Approximate values from a learned model for real and hypothetical materials:

With ML-HSE06 hybrid DFT, we obtain for TlLa₂TaO₆ (space group No. 12) a predicted band gap of 3.7 eV.

With ML-HSE06 with spin-orbit coupling, we obtain for RbYPo₂ (space group No. 166) a predicted band gap of 1.4 eV.

Calculations on K₂PO₃F (space group No. 19) with ML-HSE06 hybrid DFT yield a predicted band gap of 6.6 eV.

With ML-DD-r²SCANH with spin-orbit coupling, we obtain for ZnSiAs2 (space group I212121) a predicted band gap of 1.7 eV.

With ML-HSE06 hybrid DFT, we obtain for Rb2VCu2ClF9 (space group P-4) a predicted band gap of 3.0 eV.

Calculations on CsAu₂TiS₄ (space group No. 152) with ML-HSE06 hybrid DFT yield a predicted band gap of 0.2 eV.

With ML-HSE06 hybrid DFT, we obtain for MnPtP (space group No. 216) a predicted band gap of 0.0 eV.

With an ML model of an optimally tuned hybrid with spin-orbit coupling, we obtain for Nd₃In₁₂Ga₁₂Sn₂P₂₇ (space group No. 57) (remark: 4f levels left out) a predicted band gap of 0.8 eV.

With ML-HSE06 hybrid DFT, we obtain for Zr₃TiBi₂O₁₁ (space group No. 9) a predicted band gap of 4.4 eV.

With ML-HSEsol, we obtain for Sn₂Se₂Te₆ (space group No. 36) a predicted band gap of 0.0 eV.

With ML-HSE06+D3, we obtain for SrK₂SiTe₄ (space group No. 121) a predicted band gap of 1.8 eV.

Calculations on Be₄(P₂S₆)₃ (space group No. 12) with ML-HSE06 hybrid DFT yield a predicted band gap of 2.8 eV.